Estimates, from a fitted model

Each compound, then its ML-estimated Debye temperature Θ_D [K]
CaIn2Cu5Ir4O17 393
Sr<sub>2</sub>S 214
ErBi<sub>2</sub> 155
GaSiFe2 563
Co<sub>1.17</sub>Fe<sub>0.83</sub>TiGa 515
Ti0.99Co0.01C0.95 934
tetragonal CaPtB<sub>0.05</sub>Si<sub>2.95</sub> [I4mm, tetragonal] 362
hexagonal TaNiGe [P-62m, hexagonal] 343
Co<sub>0.92</sub>Ni<sub>0.08</sub> 447
Ta<sub>3</sub>Ge 257
Dy<sub>0.53</sub>Y<sub>0.47</sub>MnO<sub>3</sub> 469
YBrO 261
LaGe<sub>3</sub>Ru 299
Ba<sub>2</sub>LaCu<sub>4</sub>O<sub>8</sub> 343
K<sub>0.09</sub>Na<sub>0.81</sub>FeAs 276
Mn<sub>3</sub>Si<sub>2</sub> 537